Surrogate-model predictions

formula  functional  remark  interfacial work of separation [J m-2]
corundum-structured Ga2O3(0001) covered by Pt(111)  ML-r2SCAN+rVV10  this method failed a lab check: a work of adhesion's change between two substrates  1.23
hexagonal WC(10-10) grown on cubic YPt3(100)  ML-r2SCAN+rVV10  -  4.7
TaN-terminated tungsten carbide-structured TaN(10−11) covered by Cu(001)  ML-r2SCAN+rVV10  this method has passed no lab check, and failed one on pairs that react  2.83
tetragonal Ca4Sb2O(001) grown on tetragonal BaS3(001)  ML-r2SCAN+rVV10  -  0.76
cubic Si(110) grown on zinc-blende BeTe(100)  ML-r2SCAN+rVV10  -  1.44
Pnnm InS(010) on Cmc21 Si2N2O(110)  ML-r2SCAN+rVV10  -  1.36
bcc Cs(100) grown on cubic Cu3Au(100)  ML-r2SCAN+rVV10  -  1.1
cubic LaSe(100) grown on bcc Ta(110)  ML-r2SCAN+rVV10  -  2.01
MAX-phase Ti2GaN(10-11) grown on rutile RuO2(110)  ML-r2SCAN+rVV10  -  3.68
β-W(100) grown on cubic CaS(100)  ML-r2SCAN+rVV10  this method failed a lab check: work of separation  1.36
orthorhombic Pd3S(111) grown on tetragonal Ti5Te4(110)  ML-r2SCAN+rVV10  -  1.79
I-42d MgSiAs2(100) on F-43m SiC(111)B  ML-r2SCAN+rVV10  -  2.35